formula & symmetry & method & result \\
\hline
YZn$_{3}$As$_{3}$ & Cc & ML-r²SCAN & r2SCAN electronic dielectric constant 14 \\
HfGeO$_{4}$ & I-4m2 & ML-r²SCAN & high-frequency dielectric constant 3.9 \\
CaPt(BO3)2 & R-3 & ML-HSE & high-frequency dielectric constant 3.8 \\
SbBO$_{3}$ & Cc & ML-HSE & high-frequency dielectric constant 3.3 \\